Machine-learning estimates, not calculations

an orthorhombic Ag₃PS₄(010)/rhombohedral RbTbSe₂(0001) stack was studied in ML-predicted r2SCAN+rVV10, where its interface separation energy equals 0.33 J m⁻².
Within ML-predicted r2SCAN+rVV10, a cubic RuAl(100)/rhombohedral NiCl₂(0001) stack (remark: this method failed a lab check: work of separation) is found to have an interface separation energy of 0.91 J m⁻².
a cubic SrN₂O₆(100)/tetragonal TmOI(001) stack was studied in ML-predicted r2SCAN+rVV10, where its interface separation energy equals 0.16 J m⁻².
Within ML-predicted r2SCAN+rVV10, a rhombohedral PdCoO₂(011̄5)/B2 HoRh(110) stack is found to have an interface separation energy of 3.41 J m⁻².
Within ML-predicted r2SCAN+rVV10, P21/c Pt5Se4(001) on Fd-3m Si(111) (remark: this method failed a lab check: work of separation) is found to have an interface separation energy of 1.98 J m⁻².
a cubic FeCo(110)/cubic La₂O₃(110) stack was studied in ML-predicted r2SCAN+rVV10 (remark: this method failed a lab check: work of separation), where its interface separation energy equals 1.13 J m⁻².
a hexagonal Hf(0001)/monoclinic Pd₅B₂(100) stack was studied in ML-predicted r2SCAN+rVV10, where its interface separation energy equals 4.33 J m⁻².
a hexagonal C(0001)/WC-type ZrTe(101̄1) stack was studied in ML-predicted r2SCAN+rVV10, where its interface separation energy equals 0.71 J m⁻².
Within ML-predicted r2SCAN+rVV10, an orthorhombic RuGa₂(010)/trigonal CaMg₂Bi₂(101̄1) stack is found to have an interface separation energy of 1.36 J m⁻².
Within ML-predicted r2SCAN+rVV10, I4/mmm TiAl3(101) on P-3m1 Co2AlSi2(0001) is found to have an interface separation energy of 3.51 J m⁻².
Within ML-predicted r2SCAN+rVV10, Pm-3m ScPd3(110) on Fm-3m AgBr(100) (remark: this method failed a lab check: work of separation) is found to have an interface separation energy of 1.67 J m⁻².
I4mm BaSrTi2O6(100) [perovskite (110)] on P-4m2 Si3Ge(112) [diamond structure (110)] was studied in ML-predicted r2SCAN+rVV10, where its interface separation energy equals 1.89 J m⁻².
VSi₂(0001) with a Co(0001) overlayer was studied in ML-predicted r2SCAN+rVV10 (remark: this method has passed no lab check, and failed one on pairs that react), where its work of interfacial separation per unit area equals 4.43 J m⁻².
Within ML-predicted r2SCAN+rVV10, Nb₂C(011̄1) with a Re(0001) overlayer (remark: this method has passed no lab check, and failed one on pairs that react) is found to have a work of interfacial separation per unit area of 4.49 J m⁻².
Within ML-predicted r2SCAN+rVV10, P6/mmm MgB2(0001) on R-3m Tl2O(0001) (remark: this method failed a lab check: work of separation) is found to have an interface separation energy of 0.84 J m⁻².
Within ML-predicted r2SCAN+rVV10, an AlB2-type YbSi₂(112̄1)/fcc Co(100) stack is found to have an interface separation energy of 3.57 J m⁻².
Within ML-predicted r2SCAN+rVV10, a 1T-PtTe₂(0001)/AlB2-type ThNi₂(101̄1) stack is found to have an interface separation energy of 1.64 J m⁻².
Within ML-predicted r2SCAN+rVV10, a tetragonal Ta₃B₂(100)/cubic LuMg(110) stack is found to have an interface separation energy of 3.5 J m⁻².
a L12 VRh₃(111)/hexagonal TiB₂(0001) stack was studied in ML-predicted r2SCAN+rVV10, where its interface separation energy equals 5.92 J m⁻².
Within ML-predicted r2SCAN+rVV10, a fcc Pt(110)/hexagonal AuSn(101̄1) stack is found to have an interface separation energy of 3.35 J m⁻².
Pm-3m HfIr3(111) on Pm-3m BaMoO3(111) was studied in ML-predicted r2SCAN+rVV10, where its interface separation energy equals 4.38 J m⁻².
Within ML-predicted r2SCAN+rVV10, a hexagonal C(0001)/hexagonal FeSn(202̄1) stack is found to have an interface separation energy of 0.1 J m⁻².
Within ML-predicted r2SCAN+rVV10, C54-structured TiSi₂(010) with a TiAl(101) overlayer (remark: this method has passed no lab check, and failed one on pairs that react) is found to have a work of interfacial separation per unit area of 3.34 J m⁻².
Within ML-predicted r2SCAN+rVV10, I4/mmm VNi3(001) on R-3m Bi2Se3(0001) (remark: this method failed a lab check: work of separation) is found to have an interface separation energy of 2.24 J m⁻².